Machine-learning estimates, not calculations

## 4H-SiC, P_Si–Cr_Si complex
ML-estimated HSE06 results
binding energy (positive if they attract) (Cr_Si(-1) + P_Si(+1) → Cr_Si–P_Si(0)): 0.59 eV